Ti₂SeS₂ in C2/m, monoclinic was studied in ML-r²SCAN, where its interband ε2 (0.75 eV) equals 24.1.
Within ML-r2SCAN+U+rVV10, Fe(OH)F in C2/c is found to have a distance to the next conduction band of its spin of 0.35 eV.
Within ML-r²SCAN, NbNiV in Pnma, orthorhombic is found to have a lowest plasmon of 15.3 eV.
Ba₂VGe₂ in Ibam, orthorhombic was studied in ML-r²SCAN, where its interband ε2 (3 eV) equals 11.5.
Within ML-r²SCAN, Ba5NiAg4 in P4/mmm is found to have an interband ε2 (3 eV) of 8.3.
Within ML-HSE06 with spin–orbit coupling, the interface of Ge₀.₉₆₈₇₅Si₀.₀₃₁₂₅ with Al₀.₅In₀.₅P, pseudomorphic on GaAs(110) is found to have an estimated first layer's gap of 0.71 eV.
Within ML-r²SCAN, Mn₆Nb₄Al₂GaCu₅ in P4/mmm, tetragonal is found to have an elastic constant (C13) of 113 GPa.
A (0001)-oriented surface of Fe₂PdS₄ in R3̄m, rhombohedral was studied in ML-r²SCAN, where its tensile surface stress averaged over directions equals 0.55 N/m.
MgMoF₆ in R3̄, rhombohedral was studied in ML-r²SCAN, where its estimated gap slope with log volume equals -0.21 eV.
Within ML-r²SCAN, BaYGaO₄ in P2₁/c, monoclinic is found to have a strongest infrared line of 456 cm-1.
BaIr₂O₆ in P3̄1m, trigonal (temperature: 300 K) was studied in ML-r²SCAN, where its four phonon percent of heat carrying phonons scattering equals 7.4.
Within ML-HSE, C incorporated on the Si sublattice in β-SiB₃ (remark: further charges may be stable) is found to have a transition level below conduction band (0/-1) of 0.51 eV.
Within ML-r2SCAN shifted to the HSE06 gap, Rb₂HgH₄ in P2₁/m, monoclinic is found to have an estimated onset above band gap of 0.122 eV.
TiF₄ZnGa₂ in P4/mmm, tetragonal was studied in ML-r²SCAN, where its least unscreened plasma energy over polarisations equals 0.97 eV.
Within ML-r²SCAN, NiSiGa₄ in I4/mcm, tetragonal is found to have an absorption of a small sphere in water (400 to 700 nm) of 7.57 μm²/μm³.
La6ZnGa3 in R3 was studied in ML-r²SCAN, where its elastic constant (C11) equals 63 GPa.